| Compound | Symmetry | System | Method | Remark | Result |
|---|---|---|---|---|---|
| ZnTe | F-43m | interstitial H, in the growth that favours it most | ML-r²SCAN+rVV10 with HSE06 band edges | further charges may be stable | ΔHf (EF = E_VBM + Eg/2) 2.19 eV |
| Pd(100)/ML SnS | - | - | ML-r²SCAN+rVV10 | - | ideal work of separation (unrelaxed) 2.48 J/m² |
| Cs5I4Cl | Immm | - | ML-r²SCAN+rVV10 | - | hole effective mass mh* 2.82 m_0 |
| Ag2Bi2PdO6 | C2/m | - | ML-DFT-r2SCAN | - | CBM effective mass 0.82 m_0 |
| Ca8ZnN6 | I-4 | - | ML-DFT-r2SCAN | - | CBM effective mass 0.37 m_0 |
| Gd2Co2GaN | Immm | - | ML-DFT-r2SCAN | - | K0 109 GPa |
| MgBe2Se3 | Cc | - | ML-DFT-r2SCAN | - | average lattice thermal conductivity κL at room temperature without isotope scattering (Boltzmann transport equation, r2SCAN) 21.8 W/(m·K) |
| 31.1Ta2O5·21.3Al2O3·36.1ZrO2·11.5P2O5 glass | - | - | ML-r²SCAN+rVV10 | a learned potential made the glass | ΔE_form -3.12 eV per atom |